At the ML-r2SCAN+rVV10 level, a (10$\bar{1}$4) slab of La$_3$Zr$_5$Sc$_4$N$_{12}$ (R$\bar{3}$m) shows a work function Φ of 1.95 eV.